Machine-learning estimates for materials that may not exist (not simulated directly):

At the ML-hybrid DFT (HSE06) level, N on the Ga site in Ga$_{3}$ScN$_{4}$ (space group Cm, #8) (remark: further charges may be stable) shows a transition level ε(0/−) measured down from the CBM of 1.03 eV.
According to ML-r²SCAN+rVV10 with HSE06 band edges, a Sm vacancy defect in Bi$_{4}$Au$_{3}$Sm$_{3}$ (space group I-43d, #220) (remark: further charges may be stable; 4f levels left out) has a transition level ε(0/−) measured down from the CBM of 0.70 eV.
At the ML-r²SCAN with HSE06 band edges level, a Cu vacancy defect in GaCuS$_{2}$ (space group Pna2$_{1}$, #33) (remark: further charges may be stable) shows a transition level ε(0/−) measured down from the CBM of 2.12 eV.
At the ML-hybrid DFT (HSE06) level, Mg on Sc's site in Sc2S3 (space group Fddd) (remark: further charges may be stable) shows a transition level ε(0/−) measured down from the CBM of 1.94 eV.
At the ML-r²SCAN with HSE06 band edges level, an O interstitial in tetragonal erbium orthoniobate (space group I4<sub>1</sub>/amd) (remark: further charges may be stable; 4f levels left out) shows a transition level ε(0/−) measured down from the CBM of 2.71 eV.
At the ML-hybrid DFT (HSE06) level, vanadium on the Zn site in VZn$_{2}$N$_{3}$ (space group Cmc2$_{1}$, #36) (remark: further charges may be stable) shows a transition level ε(0/−) measured down from the CBM of 0.11 eV.
According to ML-DD-RSH-CAM, a K-for-Ba substitution in Mg$_{2}$BaP$_{2}$ (space group P-3m1, #164) (remark: further charges may be stable) has a transition level ε(0/−) measured down from the CBM of 1.81 eV.
At the ML-DD-RSH-CAM level, As on Se's site in K2Se (space group Fm-3m) (remark: further charges may be stable) shows a transition level ε(0/−) measured down from the CBM of 1.11 eV.
At the ML-hybrid DFT (HSE06) level, a P vacancy defect in HgMgGe$_{2}$P$_{4}$ (space group I-4, #82) (remark: further charges may be stable) shows a transition level ε(0/−) measured down from the CBM of 1.05 eV.
At the ML-r²SCAN with HSE06 band edges level, a La-for-Ba substitution in Ba$_{2}$MgB$_{2}$O$_{6}$ (space group R-3m, #166) (remark: further charges may be stable) shows a transition level ε(0/−) measured down from the CBM of 0.99 eV.
According to ML-r²SCAN with HSE06 band edges, a N-for-O substitution in Mo$_{4}$BiCs$_{5}$O$_{16}$ (space group C2/c, #15) (remark: further charges may be stable) has a transition level ε(0/−) measured down from the CBM of 3.12 eV.
At the ML-hybrid DFT (HSE06) level, Mg on La's site in La3Cu3Bi4 (space group I-43d) (remark: further charges may be stable) shows a transition level ε(0/−) measured down from the CBM of 0.54 eV.
According to ML-hybrid DFT (HSE06), a Mn-for-Hg substitution in Cd$_{2}$HgTe$_{2}$Se (space group Cmc2$_{1}$, #36) (remark: further charges may be stable) has a transition level ε(0/−) measured down from the CBM of 0.01 eV.
At the ML-hybrid DFT (HSE06) level, an O vacancy defect in C$_{18}$H$_{6}$F$_{6}$N$_{2}$O$_{4}$ (space group P2$_{1}$/c, #14) (remark: further charges may be stable) shows a transition level ε(0/−) measured down from the CBM of 0.61 eV.
According to ML-hybrid DFT (HSE06), Mg on La's site in LaMg3P3 (space group R-3) (remark: further charges may be stable) has a transition level ε(0/−) measured down from the CBM of 1.67 eV.
According to ML-r²SCAN+rVV10 with HSE06 band edges, a F-for-Se substitution in ScSbSe$_{3}$ (space group P2$_{1}$/m, #11) (remark: further charges may be stable) has a transition level ε(0/−) measured down from the CBM of 0.30 eV.
At the ML-r²SCAN+rVV10 with HSE06 band edges level, a N-for-O substitution in NiO$_{2}$ (space group P-3m1, #164) (remark: further charges may be stable) shows a transition level ε(0/−) measured down from the CBM of 0.81 eV.
At the ML-DD-RSH-CAM level, O vacancy in ScAlO3 (space group Pnma) (remark: further charges may be stable) shows a transition level ε(0/−) measured down from the CBM of 1.05 eV.
At the ML-r²SCAN with HSE06 band edges level, a Cr-for-Ga substitution in Ga$_{2}$S$_{3}$ (space group Imm2, #44) (remark: further charges may be stable) shows a transition level ε(0/−) measured down from the CBM of 1.31 eV.
According to ML-r²SCAN+rVV10 with HSE06 band edges, a Pd-for-Si substitution in AlCuGeSiP$_{4}$ (space group I-4, #82) (remark: further charges may be stable) has a transition level ε(0/−) measured down from the CBM of 0.70 eV.
At the ML-r²SCAN+rVV10 with HSE06 band edges level, an O-for-Se substitution in Cd$_{3}$HgSe$_{4}$ (space group Pmn2$_{1}$, #31) (remark: further charges may be stable) shows a transition level ε(0/−) measured down from the CBM of 0.01 eV.
According to ML-DD-RSH-CAM, a F-for-Se substitution in Sn$_{2}$InBi$_{3}$Se$_{8}$ (space group C2/m, #12) (remark: further charges may be stable) has a transition level ε(0/−) measured down from the CBM of 0.01 eV.
At the ML-hybrid DFT (HSE06) level, an O vacancy defect in SnS$_{2}$O$_{6}$ (space group P2$_{1}$/c, #14) (remark: further charges may be stable) shows a transition level ε(0/−) measured down from the CBM of 0.93 eV.
According to ML-r²SCAN+rVV10 with HSE06 band edges, N on Se's site in Rb2Pd3Se4 (space group Fddd) (remark: further charges may be stable) has a transition level ε(0/−) measured down from the CBM of 0.57 eV.